We used a machine-learned model to estimate what the named method would give for every value below; these are not calculations or measurements. Some random noise has been added.

As for substitutional P on the S site adjacent to Sb occupying one S site in bulk 2H-WS2, the pairing energy (isolated neutral defects minus neutral pair, positive if bound) with ML-HSE06 comes out at 0.45 eV.
Next is a single Fe interstitial as a nearest neighbour of one Li atom in an interstitial position in rutile SnO2, where ML-HSE06 puts the binding energy (drop in energy from two distant neutral defects to one neutral pair) at about 0.33 eV.
The short answer is that the ML-r2SCAN+rVV10 interfacial work of separation for the Mo(110)/Sr-ended orthorhombic perovskite-type SrZrO3(101) junction incorporating S impurities at 1.3e15 cm⁻² (remark: this method failed a lab check: a work of adhesion's change between two substrates) is about 0.88 J/m2.
According to ML-r2SCAN+rVV10, the work of adhesion (energy per area to part the interface into relaxed surfaces, leaving the impurity where the energy is lower) for Bi(0001) in contact with Sc-ended ScB2(0001) (aluminium diboride structure) across an interface containing 3.6 atoms/nm² of O (remark: this method has passed no lab check, and failed one on pairs that react) equals 0.9 J/m².
ML-r2SCAN predicts the relaxed separation work (lower of the values for leaving the impurity on the film or on the substrate) for an interface holding a sheet density of 6.5e14 Al atoms per cm² between Pt(111) and ZrO2(001) (baddeleyite structure) (remark: not checked against measurements) to be about 1.86 J/m2.
Next is the Cl interstitial next to Ge on a host lattice site in Si, where ML-HSE06 puts the pair binding energy (energy of the isolated neutral defects minus that of the neutral pair) at about 0.3 eV.
As for one Al atom in place of a host Si atom at the interface that Si(001) forms with WSi2 (MoSi2 type) (remark: an idealized interface), the segregation energy per dopant atom with ML-r2SCAN comes out at -1.43 eV.
The neutral-pair binding energy (positive when the pair is more stable than its separate neutral parts) that ML-HSE06 assigns to a complex of a single H atom replacing C and Bi occupying one C site at nearest-neighbour separation in 4H-SiC is about 3.8 eV.
Turning to the In(101)/ZnO(10-10) (wurtzite structure) interface with O at a dose of 1.1e15 cm^-2 (remark: this method failed a lab check: a work of adhesion's change between two substrates), the ML-r2SCAN+rVV10 relaxed separation work (lower of the values for leaving the impurity on the film or on the substrate) amounts to 1.39 J/m2.
ML-HSE06 puts the total binding energy (energy released on assembling the neutral cluster from isolated neutral defects) for a vacancy whose nearest neighbours include three Ga and one S in Si (Fd-3m) at 6.8 eV.
The value we adopt for the ML-r2SCAN interface segregation energy (lowest-energy interface site minus semiconductor bulk site) of one S atom in an interstitial position at the junction of GdSi and Si(110) (remark: an idealized interface) is about -4.7 eV.
The value we adopt for the ML-HSE06 pair binding energy (neutral charge states, negative if unbound) of P at a site normally held by O in the first coordination shell of interstitial Pt in HfSiO4 is 5.3 eV.
The binding energy (drop in energy from two distant neutral defects to one neutral pair) obtained with ML-HSE06 for the Li-on-Si substitution in the first coordination shell of the Cr-on-Si substitution in 4H-SiC is about 1.6 eV.
For Mn on the Zn sublattice as a nearest neighbour of W at a site normally held by Zn in zinc-blende ZnS (remark: all defects neutral), we find the ML-HSE06 pair binding energy to be about 1.84 eV.
In this work, the interfacial dopant segregation energy for Ga at a site normally held by Ge at the Ge(001) face beneath a layer of Mo8P5 (relaxed from COD 1527600) (remark: an idealized interface) at the ML-r2SCAN level is -0.4 eV.
Within the ML-r2SCAN+rVV10 approximation, the relaxed work of separation (cost per unit area of detaching the film, with the impurity on the more favourable face) for In(101) on Ni2Si(210) (Co2Si structure) with C impurities at 4.8e14 cm⁻² where the two meet (remark: this method has passed no lab check, and failed one on pairs that react) takes the value about 1.6 J/m2.
